{"formula": "ordered SrGeAs0.5P1.5", "sg": "#5", "case": "Pt_i", "xc": "ML-r2SCAN, against HSE06's band edges", "deepest defect level measured from the nearest band edge [eV]": 0.49}
{"formula": "diiron trioxide", "sg": "#12", "case": "H_O", "xc": "ML-r2SCAN, against HSE06's band edges", "deepest defect level measured from the nearest band edge [eV]": 0.7}
{"formula": "lanthanum orthotantalate", "sg": "#14", "case": "S_i", "xc": "ML-r2SCAN, against HSE06's band edges", "deepest defect level measured from the nearest band edge [eV]": 2.4}
{"formula": "Cu2BeSiTe4", "sg": "#7", "case": "H_i", "xc": "ML-r2SCAN, against HSE06's band edges", "deepest defect level measured from the nearest band edge [eV]": 0.34}
{"formula": "K2CdSnTe4", "sg": "Pm", "case": "interstitial H", "xc": "ML-r2SCAN+rVV10, against HSE06's band edges", "deepest defect level measured from the nearest band edge [eV]": 0.25}
{"formula": "ordered Sn0.5Ge0.5O2", "sg": "#65", "case": "Cl_i", "xc": "ML-r2SCAN, against HSE06's band edges", "deepest defect level measured from the nearest band edge [eV]": 0.9}
{"formula": "LiZn2AlS4", "sg": "#7", "case": "P_S", "xc": "ML-r2SCAN+rVV10, against HSE06's band edges", "deepest defect level measured from the nearest band edge [eV]": 1.6}
{"formula": "Sb2S15", "sg": "C2/c", "case": "Sb on S's site", "xc": "ML-r2SCAN+rVV10, against HSE06's band edges", "deepest defect level measured from the nearest band edge [eV]": 1.1}
{"formula": "HfO2", "sg": "P21/c", "case": "interstitial Fe", "xc": "ML-r2SCAN, against HSE06's band edges", "deepest defect level measured from the nearest band edge [eV]": 2.6}
{"formula": "BeGeP2", "sg": "P21", "case": "interstitial Co", "xc": "ML-r2SCAN, against HSE06's band edges", "deepest defect level measured from the nearest band edge [eV]": 0.6}
{"formula": "ZnAlPSe", "sg": "R3m", "case": "Ni on Al's site", "xc": "ML-r2SCAN, against HSE06's band edges", "deepest defect level measured from the nearest band edge [eV]": 1.1}
{"formula": "ZrTa2O7", "sg": "C2/c", "case": "interstitial Co", "xc": "ML-r2SCAN, against HSE06's band edges", "deepest defect level measured from the nearest band edge [eV]": 2.1}
{"formula": "bismuth scandium oxide", "sg": "#194", "case": "Zn_Sc", "xc": "ML-r2SCAN, against HSE06's band edges", "deepest defect level measured from the nearest band edge [eV]": 0.6}
{"formula": "dizinc titanate", "sg": "#74", "case": "Cl_i", "xc": "ML-r2SCAN, against HSE06's band edges", "deepest defect level measured from the nearest band edge [eV]": 1.3}
{"formula": "gallium orthotantalate", "sg": "#30", "case": "Fe_Ga", "xc": "ML-r2SCAN, against HSE06's band edges", "deepest defect level measured from the nearest band edge [eV]": 1.7}
{"formula": "magnesium molybdate", "sg": "#13", "case": "H_i", "xc": "ML-r2SCAN, against HSE06's band edges", "deepest defect level measured from the nearest band edge [eV]": 0.8}